Estimates, from a fitted model

Columns: ML-estimated lattice thermal conductivity [W/(m K)]; ML-estimated thermal conductivity [W/(cm K)]; ML-estimated atomic volume Ω [Å³]; ML-estimated melting point [K]; ML-estimated volume modulus [GPa]
Ba3Al2Te2Ni2As8 | 1.92, 0.080, 24.8, 1334, 50.1
Sr0.846Eu0.094Fe4Sb12.08 | 1.63, 0.0178, 22.8, 1142, 87
Nb2GaPt3 | 3.65, 0.117, 15.68, 1782, 242
Nb3GeSe6 | 2.78, 0.0172, 21.5, 1565, 69
Ca0.98Fe4Pt0.7248Sb11.3552 | 1.42, 0.0153, 21.9, 1138, 91